Pr2O2S (praseodymium oxysulfide) (space group P-3m1), (01-11) surface
functional: ML-r2SCAN
surface energy per unit area: 0.72 J m⁻²

Ag4AuZn8(010) (space group Pmm2)
functional: ML-r2SCAN
surface energy per unit area: 0.93 J m⁻²